Estimates, from a fitted model

Columns: ML-estimated energy gap [electronvolts]; ML-estimated Debye temperature [K]
rhombohedral Se0.6S0.4 [R-3], 2.06 147
Bi3IO4, 2.30 190
monoclinic H4FeO3 [Cc], 3.27 459
TiSeO, 0.51 298
Ba2As1.33Bi0.67Se5, 1.23 191
Tl2Ni3Se6, 0.53 176
EuSm0.95Pr0.05CuSe3, 1.69 221
Sr0.03Ba0.97PtV2O8, 1.71 300